# A fitted model's guesses for materials that may not exist

Er2TiS5 (C2/c) by ML-r²SCAN+rVV10 -> electron effective mass 1.52 m_0
Gd2Br3N3O18 (P21/c) by ML-r²SCAN+rVV10 -> electron effective mass 9.8 m_0
chalcopyrite BeGeP2, point defect V_Ge by ML-r²SCAN with HSE06 band edges (remark: further charges may be stable) -> (+/0) donor level above the valence band 0.39 eV
ZrN2 (I41/a), (110) surface plane, from the bulk band edges by ML-DFT-r2SCAN -> E_vac − E_VBM 4.14 eV